Machine-learning estimates, not calculations

When orthorhombic NiSi (111) grown on cubic SnF3 (100) is calculated with ML-r2SCAN+rVV10 (remark: this method failed a lab check: work of separation), the work of separation is 0.87 J/m².